Read every value below as a machine-learned estimate of what the stated method would give, not as a calculation or measurement. Some random noise has been added.

The short answer is that the estimated r2SCAN dopant segregation energy (positive if the dopant prefers the semiconductor interior to every interface site) for the Ru_i defect at the SiGe(110) face beneath a layer of Pb (fcc) (remark: an idealized interface) is -1.96 eV.
For reference, the estimated HSE06 neutral-state binding energy for the nearest-neighbour configuration of the Ba_Sn substitutional defect and Fe on the Sn sublattice in SnO2 (P42/mnm) is 1.3 eV.
The neutral binding energy (referenced to the two isolated neutral defects, positive if pairing is favoured) that estimated HSE06 assigns to Zr at a site normally held by Zn and one Ag atom in an interstitial position on neighbouring sites in ZnS is 0.5 eV.
Estimated r2SCAN segregation energy per dopant atom for interstitial Pd at the junction of amorphous TiO2 and Ge(001) (remark: an idealized interface; a learned potential made the glass): -0.80 eV.
